Compound & Space group & Case & Method & Formation energy of a close antisite pair [eV] \\
\hline
Sc₃SnB & Pm3̄m, #221 & Sc and Sn on each other's sites, charge: 0 & ML-r²SCAN & 5.19 \\